{"formula": "magnesium iridium silicide (MgIr7Si2)", "sg": "I4/mmm", "xc": "ML-DFT (r2SCAN)", "ε′(633 nm)": -7}
{"formula": "Li-Al-Co-Rh compound LiAl2Co6Rh10", "sg": "P222_1", "xc": "ML-DFT (r2SCAN)", "ε′(633 nm)": -8}
{"formula": "Sr4Zn3Ga3CuAg4Au", "sg": "P4/nmm", "xc": "ML-DFT (r2SCAN)", "ε′(633 nm)": -12}
{"formula": "LaPt4TiGa2", "sg": "R-3m", "xc": "ML-DFT (r2SCAN)", "ε′(633 nm)": -2}
{"formula": "scandium tin boride (Sc3SnB)", "sg": "Pm-3m", "xc": "ML-DFT (r2SCAN)", "ε′(633 nm)": 10}
{"formula": "strontium rhodium aluminum boride (Sr2Rh5AlB2)", "sg": "P4/mbm", "xc": "ML-DFT (r2SCAN)", "ε′(633 nm)": 2}
{"formula": "yttrium nickel silicide (Y2Ni3Si6)", "sg": "P-3m1", "xc": "ML-DFT (r2SCAN)", "ε′(633 nm)": 6}
{"formula": "Tl8In4Se6Cl3", "sg": "P3m1", "xc": "ML-r2SCAN+rVV10", "ε′(633 nm)": 11}
{"formula": "Ti4Ag5TeSe9", "sg": "R-3m", "xc": "ML-DFT (r2SCAN)", "ε′(633 nm)": 6}
{"formula": "Sc6N2S", "sg": "C2/m", "xc": "ML-DFT (r2SCAN)", "ε′(633 nm)": 0}
{"formula": "Ba-Ga-Ir-Pd compound Ba4Ga4IrPd", "sg": "Pmmn", "xc": "ML-r2SCAN+rVV10", "ε′(633 nm)": -1}
{"formula": "Sc2Cu5Si2B", "sg": "P-1", "xc": "ML-DFT (r2SCAN)", "ε′(633 nm)": 1}